# Approximate values from a learned model

We ran ML-r²SCAN on Mn3 Si2 [R-3m] and found that its largest spin moment within a sphere is 2.62 μB.